Estimates, from a fitted model

Columns: ML-estimated energy gap [electronvolts]; ML-estimated shear modulus [GPa]; ML-estimated formation enthalpy [eV/atom]
Imma CoCuGeS4 0.90, 38.2, -0.51
K2Pr2Si3O10 5.96, 37.9, -3.28
SmCs4As3S3O20 5.27, 17.6, -1.97
Sr1.45Eu0.55GeSe4 (P2_1, #4) 1.99, 18.0, -1.51
CsIn0.98Ga0.02Sn2S6 2.52, 14.0, -0.79
Sr12Ge17B8O58 5.21, 50, -2.59
Al5GePb4S12 2.44, 18.0, -0.95
Sr1.92Ba0.08ZnSi2O7 6.41, 46.9, -3.14
RhKO2 (I4_1/amd, #141) 1.80, 61, -1.31
DyP2BiO8 4.40, 48.3, -2.65
FeO0.34F0.66 (R-3m, #166) 2.56, 40.5, -1.69
Tb6HgSi2Te14 0.91, 21.6, -1.10
Al0.76Ga0.24P 2.45, 49.6, -0.72
Na0.98K0.02TaGeO5 4.33, 48.6, -2.52
TaGdSr2O6 4.66, 71, -3.45
InH3 3.85, 11.9, 0.33
C2H4OBr0.25N2.75 4.25, 6.6, -0.15
SnO0.4Te0.6 0.52, 16.5, -0.67
Cs0.94Rb0.06Na2Sb 0.79, 8.4, -0.52
YbReO3 0.76, 75, -2.52
Al0.1Ga0.9N 3.55, 114, -0.81
Bi2Zn3TeO9 2.67, 43.2, -1.47
Mg0.2Zn0.8SiAg2S4 3.18, 20.3, -0.67
NaCo2O2 1.56, 38.5, -1.28